- Mg2AlInAsS2N (P3m1): ML-hybrid DFT (HSE06) estimated electronic band gap 1.26 eV
- HfSc4C4 (C2/m, monoclinic), (001) surface: ML-DFT (r2SCAN) work function 2.80 eV
- PdBi2/BiOI monolayer contact: ML-r2SCAN+rVV10 work per unit area to rigidly separate the interface 0.29 J/m2
- LaAc2InN (C2/m): ML-DFT (r2SCAN) ΔHf -0.89 eV per atom